Estimates for ideal, clean interfaces

* Pnma IrGe (001)/F-43m ZnSe (110): estimated r2SCAN+rVV10 (remark: this method failed a lab check: work of separation) work of separation per unit area 0.87 J m-2
* P6_3/mmc NiSb (10-10)/Fm-3m Pt (100): estimated r2SCAN+rVV10 work of separation per unit area 2.85 J m-2
* Fm-3m PtSn2 (111)/I4/mcm TlSe (100): estimated r2SCAN+rVV10 (remark: this method failed a lab check: work of separation) work of separation per unit area 0.71 J m-2
* Cmcm ZrSi2 (010)/R-3m PdCoO2 (01-15): estimated r2SCAN+rVV10 work of separation per unit area 4.39 J m-2
* I4/mmm KrF2(112) on Pnma LaInO3(001): estimated r2SCAN+rVV10 work of separation per unit area 2.14 J m-2
* I4/m Ti5Se4 (100)/P4/mmm CoPt (101): estimated r2SCAN+rVV10 work of separation per unit area 2.32 J m-2
* Pm-3m TiTc(111) on P63/mmc Ti(0001): estimated r2SCAN+rVV10 work of separation per unit area 5.22 J m-2
* W(110) on MoN(10−10) (δ-MoN structure): estimated r2SCAN+rVV10 (remark: this method has passed no lab check, and failed one on pairs that react) interface separation energy 4.11 J m-2
* Fm-3m NaH (100)/P6_3/mmc Mg3BN3 (10-10): estimated r2SCAN+rVV10 work of separation per unit area 0.87 J m-2
* film of Be (0001) on andalusite-structured Al2SiO5 (001): estimated r2SCAN+rVV10 (remark: this method failed a lab check: a work of adhesion's change between two substrates) interface separation energy 0.88 J m-2
* P6_422 TaSi2 (10-10)/Pm-3m SmRh (100): estimated r2SCAN+rVV10 work of separation per unit area 4.46 J m-2
* P63/mmc Ti(10-11) on Pnma ZrGe(001): estimated r2SCAN+rVV10 work of separation per unit area 3.46 J m-2